Zr<sub>2</sub>TiAl<sub>2</sub>In<sub>4</sub>Pd<sub>24</sub> in P-6m2 by ML-r2SCAN -> total density of states (TDOS) at E<sub>F</sub> 0.333 per eV per atom